Output of a DFT surrogate for materials that may not exist.

Ba5CaAl3Zn3Au6 (space group Pnma)
functional: ML-DFT (r2SCAN)
stiffness coefficient c66: 16.4 GPa

TaAs2P2RuF16 (space group P21/c)
functional: ML-DFT (r2SCAN)
stiffness coefficient c66: 5.3 GPa

Ca2Tb3YScB3O14 (space group I4/m)
functional: ML-DFT (r2SCAN)
stiffness coefficient c66: 66.3 GPa

CaYNi2 (space group Amm2)
functional: ML-DFT (r2SCAN)
stiffness coefficient c66: 31.3 GPa

MgBeCdTe2Se (space group P1)
functional: ML-r²SCAN+rVV10
stiffness coefficient c66: 21.8 GPa

CeRuB4 (space group P4/mmm)
functional: ML-DFT (r2SCAN)
stiffness coefficient c66: 200.9 GPa

Y3Mg2AgAu3 (space group Amm2)
functional: ML-DFT (r2SCAN)
stiffness coefficient c66: 45.1 GPa

Zr6Mg5Zn (space group Cmmm)
functional: ML-DFT (r2SCAN)
stiffness coefficient c66: 3.7 GPa

HfVZn2 (space group I4/mmm)
functional: ML-DFT (r2SCAN)
stiffness coefficient c66: 84.1 GPa

OsPt3Al4 (space group P2/m)
functional: ML-DFT (r2SCAN)
stiffness coefficient c66: 105.3 GPa

Sr2Li6LaAgSe10 (space group P-1)
functional: ML-DFT (r2SCAN)
stiffness coefficient c66: 21.1 GPa

Sc2Pt (space group Pnma)
functional: ML-DFT (r2SCAN)
stiffness coefficient c66: 36.8 GPa

Ta5WNi4 (space group P4/mmm)
functional: ML-DFT (r2SCAN)
stiffness coefficient c66: 77.2 GPa

Ca5Ag2Ge (space group I4/mcm)
functional: ML-DFT (r2SCAN)
stiffness coefficient c66: 20.9 GPa

Y2Rh2Ga (space group C2/c)
functional: ML-DFT (r2SCAN)
stiffness coefficient c66: 34.4 GPa

La2Ta2In3 (space group P-1)
functional: ML-DFT (r2SCAN)
stiffness coefficient c66: 42.0 GPa

SrSc2Ga3Ni2Pd6 (space group Amm2)
functional: ML-DFT (r2SCAN)
stiffness coefficient c66: 49.9 GPa

BaY6Al5AgW (space group Cm)
functional: ML-DFT (r2SCAN)
stiffness coefficient c66: 37.7 GPa

Co7In (space group I4/mmm)
functional: ML-DFT (r2SCAN)
stiffness coefficient c66: 81.3 GPa

Ta8Ge (space group I4/mmm)
functional: ML-DFT (r2SCAN)
stiffness coefficient c66: 52.5 GPa

C5H7RhO2 (space group Cmce)
functional: ML-r²SCAN+rVV10
stiffness coefficient c66: 6.1 GPa

Y21Mg9Al9Zn16 (space group P4mm)
functional: ML-DFT (r2SCAN)
stiffness coefficient c66: 52.8 GPa

Sc2HfNi3 (space group P4/mmm)
functional: ML-DFT (r2SCAN)
stiffness coefficient c66: 51.9 GPa

TaTiNbTe6 (space group C2/m)
functional: ML-r²SCAN+rVV10
stiffness coefficient c66: 26.1 GPa

BeAl2SeS3 (space group P1)
functional: ML-DFT (r2SCAN)
stiffness coefficient c66: 46.2 GPa

Ba2SiSb4S10 (space group P42/mbc)
functional: ML-r²SCAN+rVV10
stiffness coefficient c66: 17.9 GPa

Sr2CaO3 (space group C2/c)
functional: ML-r²SCAN+U
stiffness coefficient c66: 59.5 GPa

RbIn3O5 (space group Pnma)
functional: ML-DFT (r2SCAN)
stiffness coefficient c66: 37.0 GPa

Sr5Mn2Pb5N8F4 (space group P21)
functional: ML-DFT (r2SCAN)
stiffness coefficient c66: 29.5 GPa

Na11AgBiNb3O16 (space group Cm)
functional: ML-DFT (r2SCAN)
stiffness coefficient c66: 42.6 GPa

CdNi5 (space group Cmmm)
functional: ML-DFT (r2SCAN)
stiffness coefficient c66: 103.5 GPa

Sr2CuNiN2 (space group Pmmm)
functional: ML-DFT (r2SCAN)
stiffness coefficient c66: 35.4 GPa